KSc(MoO₄)₂ has an ML-estimated thermal conductivity k that is 6.0 W/(m K). Working with Sc₀.₅₂Yb₁.₄₈Si₂O₇? Remember its ML-estimated thermal conductivity k is 4.56 W/(m K). The ML-estimated thermal conductivity shown by Co₀.₈₁CuSn₁.₁₉S₄ is 2.16 W/mK.